# Surrogate-model predictions (not simulated directly)

With ML-r2SCAN meta-GGA, we obtain for calcium palladium platinum boride (CaPdPt₂B) (No. 123) a direction-averaged coefficient of linear thermal expansion (CLTE) at room temperature of 12.2 ppm/K.
Calculations on Sn_In in copper indium gallium oxide (Cu₂InGaO₄) (No. 164) with ML-r2SCAN with HSE06 band edges (remark: further charges may be stable) yield a (+1/0) level relative to the valence band maximum of 1.79 eV.